Estimates, from a fitted model

# ML-estimated formation enthalpy [eV/atom]; ML-estimated microhardness [HV]; ML-estimated atomic volume [Å³ per atom]; ML-estimated bulk modulus [gigapascals]; ML-estimated coefficient of thermal conductivity [W/(m K)]
AlCPd -0.25 927 12.26 174 20.2
LiSTl -0.84 54 22.1 20.8 1.03
Dy2Ru2O7 (dysprosium ruthenate) -2.50 1485 11.89 199 3.86
FeSb (iron monoantimonide) -0.08 485 17.70 84 5.6
HoSi3ClO7 -3.23 642 14.48 80 2.78
TmInO3 -2.95 901 13.67 168 9.9
Ce2ZnGe3 -0.74 395 22.5 77 1.72
Li0.87Al1.13 (No. 227) -0.19 325 16.61 51 30.9
GdPd2 (No. 227) -0.85 412 18.36 123 16.2
Fe3NbO7 (No. 225) -2.05 767 11.54 167 3.95
KFe2Cl5 -1.45 107 24.1 20.3 1.17
CrGeRh -0.37 432 14.06 153 6.4
RbBr3 (rubidium tribromide) -1.08 35.7 35.4 8.1 0.451
Pd3Ru 0.07 127 14.37 215 63
Bi2S -0.19 80 29.2 45.6 0.88
Sb2Y -0.86 291 27.0 60 11.0